Output of a DFT surrogate for real and hypothetical materials:

[ML-r²SCAN shifted to the HSE06 gap] Sr2La3In3Se6O5 (P-1): static index of refraction (electronic only) = 2.4
[ML-DFT (r2SCAN)] Cu6Sn2AsPd18 (C2/m): R(633 nm) = 64 %
[ML-r²SCAN+rVV10] monoclinic RbTaOI₄ (C2, no. 5): ΔE(VB1–VB2) = 0.07 eV
[ML-DFT (r2SCAN)] tetragonal Co₅Ga₄Al (P4/mmm, no. 123): cohesive energy = 4.1 eV/atom
[ML-DFT (r2SCAN)] CaZnS2 (P4/mcc): total infrared intensity = 1737 km/mol
[ML-r²SCAN with HSE06 band edges] tetragonal BeZnGe₂As₄ (I4̄, no. 82), Ga-on-Ge substitution, in the growth limit that most favours this defect (remark: further charges may be stable): defect formation energy at the valence band maximum (q = 0) = 0.4 eV
[ML-r²SCAN shifted to the HSE06 gap] rhombohedral SnNb(PO₄)₃ (R3c, no. 161): RI at 589 nm (polarization ⊥ c) = 1.7
[ML-hybrid DFT (HSE06)] orthorhombic CdZnPdO₄ (Imma, no. 74): predicted E_g^dir = 2.0 eV
[ML-r²SCAN+rVV10] RbI (110) [Fm3̄m] grown on WSe₂ (0001) [P6₃/mmc]: interfacial dipole energy = -0.2 eV
[ML-r²SCAN+rVV10] LiTaO₃ (101̄0)/RuAl (110) interface (remark: this method failed a lab check): wetting angle = 121 deg
[ML-DFT (r2SCAN)] orthorhombic Ti₅Pd₅S₁₂O₈ (Imma, no. 74) (remark: probably metallic, and in good metals electrons carry most of the heat): κ_ph,min = 0.8 W m-1 K-1
[ML-r²SCAN+SOC] orthorhombic In₁₂Ga₄Ir₂O₁₅ (Pnn2, no. 34): coefficient α of the SOC-induced valence-band spin splitting = 0.098 eV Å
[ML-DFT (r2SCAN)] orthorhombic LaMnC₂ (Amm2, no. 38): total magnetic moment per atom = 0.00 μ_B/atom
[ML-DFT (r2SCAN)] monoclinic V₄W (P2₁/m, no. 11): volume dependence of the magnetic moment, ∂ln m/∂ln V = 11.1
[ML-DFT (r2SCAN)] Si3As4 (P-43m), at 300 K: lattice heat diffusivity = 12 mm²/s
[ML-hybrid DFT (HSE06)] trigonal CuScS₂ (P3m1, no. 156), Mn-on-Sc substitution (remark: further charges may be stable): (0/−) acceptor level below the conduction band = 1.6 eV
[ML-r²SCAN shifted to the HSE06 gap] CsCa(CS3)F (P-62m): predicted blueshift of the absorption onset from the bandgap = 0.69 eV
[ML-DFT (r2SCAN)] tetragonal YZnRhAs₂ (P4/nmm, no. 129): Poisson's ratio = 0.39
[ML-r²SCAN+rVV10 shifted to the HSE06 gap] triclinic C₃Cl₄ON₂S (P1̄, no. 2): static index of refraction (electronic only) = 1.9
[ML-DFT (r2SCAN)] orthorhombic MgSi₂B₁₂ (Pbcm, no. 57): bulk modulus of elasticity = 178 GPa
[ML-r²SCAN+rVV10] orthorhombic Co(CN₂)H (Cmcm, no. 63): Poisson's ratio = 0.30
[ML-DFT (r2SCAN)] In3Sn2 (R-3m): rms Fermi velocity ⟨v_F²⟩^(1/2) = 14 ×10⁵ m/s
[ML-r²SCAN+SOC] Sr12Ti2VAsO21 (P-3m1): r2SCAN E_g w/ SOC = 2.2 eV
[ML-DFT (r2SCAN)] monoclinic BaFe₂Al₂ (C2/m, no. 12): interband imaginary permittivity ε″ at 1 eV = 27